| Formula | Symmetry | Functional | Predicted band gap [eV] |
|---|---|---|---|
| Ge$_2$As$_2$H$_2$ICl | P3m1 | ML-HSE06+D3 | 1.61 |
| Li3TaAsRhSe5 | P65 | ML-HSE06 | 1.52 |
| ZnHfNa$_2$Te$_2$O$_{10}$ | C2/c | ML-HSE06 | 3.87 |
| V9CdAs2O28 | P-1 | ML-HSE06 | 1.45 |
| MgCaZnSbAs | Cmc2$_1$ | ML-HSE06 | 1.10 |
| lithium yttrium beryllium phosphide LiYBeP$_2$ | Pm | ML-HSE06 | 0.72 |
| N$_2$H$_4$·H$_2$O | P3$_1$21 | ML-HSE06 | 6.16 |
| sodium thallium zinc bromide Na$_2$Tl$_4$Zn$_3$Br$_{12}$ | P2$_1$/m | ML-HSE06 | 4.36 |
| H$_6$Ru$_3$C$_7$O$_2$ | Cc | ML-HSE06 | 2.40 |
| Zr$_3$Rb$_4$Cs$_3$Fr$_2$O$_3$F$_{15}$ | I4mm | ML-HSE06 | 5.57 |
| GePSe$_2$IBr | P2$_1$/c | ML-HSE06 | 2.60 |
| strontium copper fluoride Sr$_2$CuF$_6$ | Cmce | ML-HSE06 | 5.37 |
| gadolinium silver oxide GdAgO$_2$ | R-3m | ML-HSE06 | 3.82 |
| calcium bromide CaBr$_2$ | P4$_2$/mnm | ML-HSE06 | 5.72 |
| Cu4Hf3Se8 | P4332 | ML-HSE06 | 1.36 |
| Nb$_{13}$H$_{14}$N$_4$OS | P2$_1$ | ML-HSE06 | 0.00 |